{"formula": "RhBiMnO4", "sg": "I4mm", "xc": "ML-r²SCAN", "square root of the mean-square Fermi velocity [×10⁵ m/s]": 2.97}
{"formula": "FeIn3", "sg": "Im-3", "xc": "ML-r²SCAN", "energy of the lowest non-ferromagnetic order relative to the ferromagnetic state [meV per magnetic atom]": -70}